According to ML-r2SCAN meta-GGA, Zr3W on amorphous ZrO2 (remark: a learned potential made the glass; this method failed a lab check) has an effective work function of 3.7 eV.

At the ML-r2SCAN meta-GGA level, a crystalline AlW gate electrode on ZrO₂, with 7 O/nm² at the interface (remark: a learned potential made the glass; this method failed a lab check) shows an effective work function of 3.8 eV.